Estimates for ideal, clean interfaces

| formula | method | remark | work of separation [J/m2] |
|---|---|---|---|
| CuZn(110)/TiSi-terminated Ti5Si3(0001) interface | ML-estimated r²SCAN+rVV10 | this method has passed no lab check, and failed one on pairs that react | 2.8 |
| SrZnO2(001)/La2Pd2O5(100) | ML-estimated r²SCAN+rVV10 | - | 1.7 |
| Ti(0001)/Cu2CdSnTe4(101) | ML-estimated r²SCAN+rVV10 | this method failed a lab check: work of separation | 2.8 |
| Pmmn Cu3Ge(001) on Pnma BaCu2S2(100) | ML-estimated r²SCAN+rVV10 | this method failed a lab check: work of separation | 1.8 |
| Hf3Ge(110)/hexagonal GaN(10-10) | ML-estimated r²SCAN+rVV10 | this method failed a lab check: work of separation | 3.3 |
| CoSi2(111)/TaTe2(20-1) | ML-estimated r²SCAN+rVV10 | - | 0.7 |
| BeS(100)/OsAl2(001) | ML-estimated r²SCAN+rVV10 | - | 1.4 |
| V(110)/CaHI(001) | ML-estimated r²SCAN+rVV10 | this method failed a lab check: work of separation | 0.4 |
| SrSn(001)/ZrSi2(010) | ML-estimated r²SCAN+rVV10 | - | 1.6 |
| tetragonal HfO2(001)/cubic CdSe(110) | ML-estimated r²SCAN+rVV10 | - | 0.6 |
| ZrSi(001)/Pd2Si(11-21) | ML-estimated r²SCAN+rVV10 | - | 3 |
| Zr2Se(100)/Na(110) | ML-estimated r²SCAN+rVV10 | - | 0.9 |